Surrogate-model predictions

wurtzite GaN, Li at a Ga site paired with a Na atom at an interstitial site
functional: estimated HSE06
neutral complex dissociation energy: 3.73 eV

HfZrO4 (space group Pc), Ca on the Zr sublattice and the C_O substitutional defect side by side, an ordered alloy
functional: estimated HSE06
binding energy (positive if they attract) (Fermi level at the conduction band's bottom): -1.22 eV